BaCa5Te6 (C2/m), La_Ca defect by ML-DD-RSH-CAM (remark: further charges may be stable) -> E(+1/0) - E_VBM 2.52 eV
Ca3Al2P4 (C2/c), Pt on Al's site by ML-HSE06 hybrid DFT (remark: further charges may be stable) -> E(+1/0) - E_VBM 0.45 eV